# ML estimates for real and hypothetical materials (not simulated directly)

## Th-Al-Ga-Pt compound Th2Al2Ga9Pt39 [Amm2]
ML-r²SCAN results
elastic constant (C11): 304 GPa

## Ti2CAs [P63/mmc]
ML-r²SCAN results
elastic constant (C11): 245 GPa

## Ca-Nb-Zn-Ga compound Ca2NbZn3Ga4 [P-4m2]
ML-r²SCAN results
elastic constant (C11): 111 GPa

## Ba8In8O21 [P1]
ML-r²SCAN+U results
elastic constant (C11): 166 GPa

## Bi2Se2Te [R-3m]
ML-r²SCAN+rVV10 results
elastic constant (C11): 76 GPa

## Sr5O4Sn [P4/mmm]
ML-r²SCAN results
elastic constant (C11): 119 GPa

## dysprosium molybdenum oxide Dy2Mo3O12 [C2/c]
ML-r²SCAN results
elastic constant (C11): 138 GPa

## lanthanum ruthenium boride LaRu12B6 [R-3m]
ML-r²SCAN results
elastic constant (C11): 422 GPa

## Mg4SbPd8Au6 [P4/mmm]
ML-r²SCAN results
elastic constant (C11): 186 GPa

## Sr(BrO3)2 (strontium bromate) [Cc]
ML-r²SCAN results
elastic constant (C11): 58 GPa

## La-Sc-Ga-Fe compound La3Sc27Ga8Fe7 [I4/mmm]
ML-r²SCAN results
elastic constant (C11): 122 GPa

## Pr6Ir3Se10S5 [R-3m]
ML-r²SCAN results
elastic constant (C11): 122 GPa

## Ti-Ni compound Ti3Ni4 [P-6]
ML-r²SCAN results
elastic constant (C11): 252 GPa

## Ru-Mn-Ag compound Ru2MnAg3 [Cmmm]
ML-r²SCAN results
elastic constant (C11): 206 GPa

## Sc4Mn4CoPt3Rh4 [R-3m]
ML-r²SCAN results
elastic constant (C11): 260 GPa

## Mg-Ga-Zn compound Mg2Ga3Zn2 [P312]
ML-r²SCAN results
elastic constant (C11): 89 GPa

## ordered TiSb1.75P0.25 [C2/m]
ML-r²SCAN results
elastic constant (C11): 160 GPa

## gold lutetium selenide AuLu5Se8 [F-43m]
ML-r²SCAN+rVV10 results
elastic constant (C11): 82 GPa

## Ti3PtAuC2 [P63/mmc]
ML-r²SCAN results
elastic constant (C11): 359 GPa

## Ag4Sn3 [I4/mmm]
ML-r²SCAN results
elastic constant (C11): 97 GPa

## Hf2CS [P6_3/mmc]
ML-r²SCAN results
elastic constant (C11): 339 GPa

## La2Sm2Al5Re3 [C2221]
ML-r²SCAN results
elastic constant (C11): 168 GPa

## W-Ir-Ga compound W2Ir3Ga [P4/mmm]
ML-r²SCAN results
elastic constant (C11): 590 GPa

## CuSc6Se3S2 [C2/m]
ML-r²SCAN results
elastic constant (C11): 157 GPa